Estimated by a model fitted to DFT

Formula & Method & Remark & Result \\
\hline
film of Pm-3m LiTl(100) on R32 Ni3Se2(10-11) & ML-predicted r2SCAN+rVV10 & - & work of separation per unit area 1.44 J/m² \\
film of Fm-3m Cu(110) on P-6m2 NbN(10-11) & ML-predicted r2SCAN+rVV10 & - & work of separation per unit area 3.13 J/m² \\
film of P-3m1 CaMg2N2(0001) on P4/nmm PbBrF(001) & ML-predicted r2SCAN+rVV10 & - & work of separation per unit area 0.29 J/m² \\
film of Fd-3m LuIr2(100) on Fd-3m Bi2Ru2O7(100) & ML-predicted r2SCAN+rVV10 & - & work of separation per unit area 4.5 J/m² \\
P63/mmc PdTe(10-11) on Pmmn TaNi3(010) & ML-predicted r2SCAN+rVV10 & - & work of separation per unit area 3.08 J/m² \\
film of Cmcm BaPd(010) on P42/mnm MgF2(101) & ML-predicted r2SCAN+rVV10 & this method failed a lab check: work of separation & work of separation per unit area 0.54 J/m² \\
Pm-3m Ni3Si(100) on Fm-3m BaS(100) & ML-predicted r2SCAN+rVV10 & this method failed a lab check: work of separation & work of separation per unit area 1.54 J/m² \\
Fm-3m Rh(111) on I41/amd ZrSiO4(110) & ML-predicted r2SCAN+rVV10 & this method failed a lab check: work of separation & work of separation per unit area 1.09 J/m² \\
film of I41/amd YSi2(001) on Pm-3m TmAu(110) & ML-predicted r2SCAN+rVV10 & - & work of separation per unit area 2.38 J/m² \\
film of Fddd TiSi2(001) on Pm-3m UO3(110) & ML-predicted r2SCAN+rVV10 & this method failed a lab check: work of separation & work of separation per unit area 1.93 J/m² \\
film of I4/mmm TiH2(112) on Fm-3m BaS(100) & ML-predicted r2SCAN+rVV10 & this method failed a lab check: work of separation & work of separation per unit area 1.23 J/m² \\
film of Fm-3m HoTe(100) on Pnma SrNbO3(010) & ML-predicted r2SCAN+rVV10 & - & work of separation per unit area 1.59 J/m² \\
film of R-3c LaCuO3(11-20) on Fd-3m LaRh2(110) & ML-predicted r2SCAN+rVV10 & - & work of separation per unit area 4.14 J/m² \\
film of Pnma Ca2Si(100) on P63/mmc Al5C3N(0001) & ML-predicted r2SCAN+rVV10 & - & work of separation per unit area 0.74 J/m² \\
P63/mmc Ti(10-10) on R-3m KPrS2(10-14) & ML-predicted r2SCAN+rVV10 & this method failed a lab check: work of separation & work of separation per unit area 1.54 J/m² \\
film of C2/c Cu6Sn5(110) on Pnma Ru2Si(001) & ML-predicted r2SCAN+rVV10 & - & work of separation per unit area 3.03 J/m² \\
film of Pnma TiB(001) on Fd-3m PrMg2(111) & ML-predicted r2SCAN+rVV10 & - & work of separation per unit area 3.13 J/m² \\
film of P6/mmm YGa2(0001) on C2/m Hf2Te(100) & ML-predicted r2SCAN+rVV10 & - & work of separation per unit area 1.82 J/m² \\
P4/mmm CuAu(001) on Fddd Sc2Te3(001) & ML-predicted r2SCAN+rVV10 & this method failed a lab check: work of separation & work of separation per unit area 1.48 J/m² \\
film of Pm-3m SrMnO3(110) on P-4m2 InGaSb2(100) [zincblende (110)] & ML-predicted r2SCAN+rVV10 & - & work of separation per unit area 1.03 J/m² \\
Im-3m Fe(110) on Pm-3m NbIr3(111) & ML-predicted r2SCAN+rVV10 & - & work of separation per unit area 5.3 J/m² \\
film of P6/mmm LaZn5(0001) on Fm-3m Al(100) & ML-predicted r2SCAN+rVV10 & - & work of separation per unit area 2.27 J/m² \\
Fm-3m Na2Se(110) on P41212 SiO2(001) & ML-predicted r2SCAN+rVV10 & - & work of separation per unit area 1.66 J/m² \\
P63/mmc Co(0001) on Pn-3m Cu2O(110) & ML-predicted r2SCAN+rVV10 & this method failed a lab check: work of separation & work of separation per unit area 2.23 J/m² \\
film of Pnma Cr3C2(101) on I-42d CuInSe2(110) & ML-predicted r2SCAN+rVV10 & this method failed a lab check: work of separation & work of separation per unit area 2.28 J/m² \\
Pnma PdGe(011) on P-3m1 Ti2O(10-10) & ML-predicted r2SCAN+rVV10 & - & work of separation per unit area 3.42 J/m² \\
film of P63/mcm Y5Si3(0001) on P63mc CdSe(0001)B & ML-predicted r2SCAN+rVV10 & this method failed a lab check: work of separation & work of separation per unit area 1.86 J/m² \\
baddeleyite-type HfO2(001) covered by AgMg(110) & ML-predicted r2SCAN+rVV10 & this method failed a lab check: a work of adhesion's change between two substrates & interface separation energy 1.19 J/m² \\
film of Fm-3m CoSi2(110) on I-4 Cu2ZnSnS4(100) & ML-predicted r2SCAN+rVV10 & this method failed a lab check: work of separation & work of separation per unit area 1.67 J/m² \\
P4/mcc NbTe4(111) on P63/mmc Lu(0001) & ML-predicted r2SCAN+rVV10 & - & work of separation per unit area 2.61 J/m² \\
film of Pm-3m TiIr3(100) on Im-3 IrP3(110) & ML-predicted r2SCAN+rVV10 & this method failed a lab check: work of separation & work of separation per unit area 4.35 J/m² \\
film of Fm-3m ZrN(100) on R-3m Y2C(10-14) & ML-predicted r2SCAN+rVV10 & - & work of separation per unit area 2.02 J/m² \\